Estimates for ideal, clean interfaces

When I4/mcm Co2B(101) on I41/amd LuVO4(110) is calculated with ML-estimated r²SCAN+rVV10 (remark: this method failed a lab check: work of separation), the work of separation is 1.16 J/m². When a cubic Fe (100)/cubic TiNiSn (100) junction is calculated with ML-estimated r²SCAN+rVV10 (remark: this method failed a lab check: work of separation), the work of separation is 3.15 J/m². When Fm-3m Co2FeAl(100) on Pm-3m FeNi3(100) is calculated with ML-estimated r²SCAN+rVV10, the work of separation is 4.43 J/m². When a tetragonal CuAl₂ (101)/orthorhombic CrB (111) junction is calculated with ML-estimated r²SCAN+rVV10, the work of separation is 3.07 J/m². When a perovskite YScO₃ (110)/orthorhombic PtF₄ (100) junction is calculated with ML-estimated r²SCAN+rVV10, the work of separation is 2.74 J/m². We ran ML-estimated r²SCAN+rVV10 on Fm-3m TbAs(100) on P-6m2 TaN(10-10) and found that its work of separation is 1.3 J/m². We ran ML-estimated r²SCAN+rVV10 on the Mg-terminated cubic perovskite-structured KMgF₃ (001)–Au (001) interface (remark: this method failed a lab check: a work of adhesion's change between two substrates) and found that its work of separation is 0.52 J/m². We ran ML-estimated r²SCAN+rVV10 on a bcc Na (110)/cubic HfB₁₂ (110) junction and found that its work of separation is 1.97 J/m². When a cubic LaRu₂ (111)/cubic SrPd₂ (111) junction is calculated with ML-estimated r²SCAN+rVV10, the work of separation is 2.71 J/m². We ran ML-estimated r²SCAN+rVV10 on a tetragonal Zr₃Te (110)/orthorhombic LaScO₃ (001) junction (remark: this method failed a lab check: work of separation) and found that its work of separation is 2.06 J/m². When I4/mmm ZrAl3(001) on I4/mcm Mo2B(001) is calculated with ML-estimated r²SCAN+rVV10, the work of separation is 4.71 J/m². We ran ML-estimated r²SCAN+rVV10 on an orthorhombic BiTi₈O₇ (010)/hexagonal TiB₂ (0001) junction and found that its work of separation is 3.65 J/m². When a cubic TiRu (111)/hexagonal Hf₂S (0001) junction is calculated with ML-estimated r²SCAN+rVV10, the work of separation is 4.8 J/m². We ran ML-estimated r²SCAN+rVV10 on Pm-3m Ti3InN(110) on Fd-3m Ge(100) (remark: this method failed a lab check: work of separation) and found that its work of separation is 4.12 J/m². When Pm-3m ZrRu(110) on Pm-3m ScPt(110) is calculated with ML-estimated r²SCAN+rVV10, the work of separation is 3.94 J/m². We ran ML-estimated r²SCAN+rVV10 on the aluminium diboride-structured MgB₂ (101̄1)–Ba (110) interface (remark: this method has passed no lab check, and failed one on pairs that react) and found that its work of separation is 1.57 J/m². We ran ML-estimated r²SCAN+rVV10 on a cubic MgPd (110)/bcc Mo (100) junction and found that its work of separation is 3.11 J/m². When a perovskite KMgH₃ (100)/tetragonal MgAs₄ (100) junction is calculated with ML-estimated r²SCAN+rVV10, the work of separation is 0.54 J/m². When a TaN (112̄0) (P6̄m2)/tetragonal InGaP₂ (100) [zincblende (110)] junction is calculated with ML-estimated r²SCAN+rVV10 (remark: this method failed a lab check: work of separation), the work of separation is 1.8 J/m². We ran ML-estimated r²SCAN+rVV10 on an α-Ta (110)/pyrite-type PdAs₂ (100) junction and found that its work of separation is 3.63 J/m². We ran ML-estimated r²SCAN+rVV10 on the C40-structured TaSi₂ (0001)–Li (110) interface (remark: this method has passed no lab check, and failed one on pairs that react) and found that its work of separation is 2.12 J/m². We ran ML-estimated r²SCAN+rVV10 on a tetragonal FePt (101)/bcc V (110) junction and found that its work of separation is 5.15 J/m². When a C15 PrMg₂ (111)/4H SiC (0001)A junction is calculated with ML-estimated r²SCAN+rVV10 (remark: this method failed a lab check: work of separation), the work of separation is 4.18 J/m². When a monoclinic Nb₂Se₃ (101̄)/orthorhombic TiSi (210) junction is calculated with ML-estimated r²SCAN+rVV10, the work of separation is 0.9 J/m².